Output of a DFT surrogate for known or invented materials.

According to ML-r2SCAN with HSE06 band edges, Te on the Sn site in Mg<sub>2</sub>SnSiP<sub>4</sub> (space group I-4) (at the chemical potential limit most favorable to the defect) (remark: further charges may be stable) has a formation energy for E<sub>F</sub> in the middle of the band gap of 2.21 eV.
At the ML-r2SCAN with HSE06 band edges level, Cl on the S site in Ag<sub>2</sub>SiS<sub>3</sub> (space group Cc) (at the chemical potential limit most favorable to the defect) (remark: further charges may be stable) shows a formation energy for E<sub>F</sub> in the middle of the band gap of 0.92 eV.
At the ML-r2SCAN+rVV10 with HSE06 band edges level, S on Se's site in InSe (space group P63/mmc) (in the growth that favours it most) (remark: further charges may be stable) shows a formation energy for E<sub>F</sub> in the middle of the band gap of 0.06 eV.
According to ML-r2SCAN with HSE06 band edges, Cl on the O site in GdMo<sub>2</sub>SbO<sub>9</sub> (space group Cmce) (at the chemical potential limit most favorable to the defect) (remark: further charges may be stable) has a formation energy for E<sub>F</sub> in the middle of the band gap of 1.05 eV.
At the ML-r2SCAN+rVV10 with HSE06 band edges level, F on the Se site in Bi<sub>2</sub>Se<sub>3</sub> (space group C2/m) (at the chemical potential limit most favorable to the defect) (remark: further charges may be stable) shows a formation energy for E<sub>F</sub> in the middle of the band gap of 0.33 eV.
According to ML-r2SCAN with HSE06 band edges, N on O's site in BaSrZn2O2Se2 (space group P3m1) (in the growth that favours it most) (remark: further charges may be stable) has a formation energy for E<sub>F</sub> in the middle of the band gap of 3.00 eV.
At the ML-r2SCAN with HSE06 band edges level, Li on In's site in In2Ge2O7 (space group Fd-3m) (in the growth that favours it most) (remark: further charges may be stable) shows a formation energy for E<sub>F</sub> in the middle of the band gap of 2.44 eV.
At the ML-r2SCAN with HSE06 band edges level, Br on O's site in Ba4Hf3SnO12 (space group P-1) (in the growth that favours it most) (remark: further charges may be stable) shows a formation energy for E<sub>F</sub> in the middle of the band gap of 2.96 eV.
According to ML-r2SCAN with HSE06 band edges, F on the S site in Nb<sub>2</sub>Pd<sub>3</sub>S<sub>8</sub> (space group Pbam) (at the chemical potential limit most favorable to the defect) (remark: further charges may be stable) has a formation energy for E<sub>F</sub> in the middle of the band gap of 0.89 eV.
According to ML-r2SCAN+rVV10 with HSE06 band edges, the H interstitial in SnP<sub>2</sub> (space group Pbam) (at the chemical potential limit most favorable to the defect) (remark: further charges may be stable) has a formation energy for E<sub>F</sub> in the middle of the band gap of 1.12 eV.
According to an ML model of the study of a defect (r2SCAN, against HSE06's band edges), the Be interstitial in Cd<sub>2</sub>Ta<sub>2</sub>O<sub>7</sub> (space group Fd-3m) (remark: further charges may be stable) has a defect formation energy at mid-gap under the most favorable growth conditions of -1.35 eV.
According to ML-r2SCAN with HSE06 band edges, the Sn self-interstitial in Y<sub>6</sub>SnTe<sub>3</sub>O<sub>9</sub> (space group R-3) (at the chemical potential limit most favorable to the defect) (remark: further charges may be stable) has a formation energy for E<sub>F</sub> in the middle of the band gap of 3.52 eV.
At the ML model of the study of a defect (r2SCAN, against HSE06's band edges) level, Sb on the Si site in SiC (space group F-43m) (remark: further charges may be stable) shows a defect formation energy at mid-gap under the most favorable growth conditions of 2.30 eV.
According to ML-r2SCAN with HSE06 band edges, the Sr interstitial in CaMgSi<sub>2</sub>O<sub>6</sub> (space group C2/c) (at the chemical potential limit most favorable to the defect) (remark: further charges may be stable) has a formation energy for E<sub>F</sub> in the middle of the band gap of 3.48 eV.
According to ML-r2SCAN with HSE06 band edges, Al on Si's site in Si (space group P63/mmc) (in the growth that favours it most) (remark: further charges may be stable) has a formation energy for E<sub>F</sub> in the middle of the band gap of 0.55 eV.
According to ML-r2SCAN+rVV10 with HSE06 band edges, Br on the S site in PS (space group Pbcn) (at the chemical potential limit most favorable to the defect) (remark: further charges may be stable) has a formation energy for E<sub>F</sub> in the middle of the band gap of 1.55 eV.